Estimated by a model fitted to DFT

3C-silicon carbide [F-43m, #216], gold–sulfur complex (Au_Si–S_C) | ML-hybrid DFT (HSE06) (remark: shallow levels aren't counted) | (0/+1) thermodynamic transition level above the valence band edge 0.61 eV
monoclinic HfO2 [P21/c], Li on Hf's site next to a vacancy of O | estimated hybrid DFT (HSE06) (remark: shallow levels aren't counted) | (-1/+1) thermodynamic transition level above the valence band edge 1.32 eV